Values estimated by a neural network (not first-principles results):

Calculations on the point defect Ni_Cu in tetragonal CdCu2SiTe4 (I-42m, No. 121) with ML-r²SCAN+rVV10 with HSE06 band edges (remark: further charges may be stable) yield an acceptor level (0/1−) above Ev of 1.11 eV. Calculations on the point defect V_N in monoclinic MoMg3N4 (Pm, No. 6) with ML-HSE06 (remark: further charges may be stable) yield an acceptor level (0/1−) above Ev of 3.42 eV. With ML-r²SCAN with HSE06 band edges, we obtain for the point defect C_O in monoclinic Y2O3 (C2/m, No. 12) (remark: further charges may be stable) an acceptor level (0/1−) above Ev of 2.87 eV. With ML-r²SCAN with HSE06 band edges, we obtain for the point defect Pu_Hf in orthorhombic HfO2 (Pbca, No. 61) (remark: further charges may be stable) an acceptor level (0/1−) above Ev of 2.28 eV.